ML estimates for possibly hypothetical materials:

ML-RPBE run on V2SiSe5 (C2/m, No. 12), (401) facet finished: adsorption energy of H by RPBE = 0.4 eV